Estimates, from a fitted model

For each compound: ML-estimated bulk modulus [GPa]; ML-estimated Debye temperature [kelvins]; ML-estimated atomic volume [Å³]; ML-estimated thermal conductivity λ [W/m·K]
KMn2Mo2H3O10 = 45 330 12.9 1.60
Sc4BO = 100 500 16.5 9.0
Rb4Zn3O5 = 52 260 18.4 2.00
SiCu = 120 430 14.0 46.2
Ca6Mn5InGaO19 = 170 570 10.8 2.21
Ta2MnSn2Pd = 130 290 19.2 5.1
Mn9Pt31 = 230 270 14.8 46.1
Ca3In = 28 240 35 6.4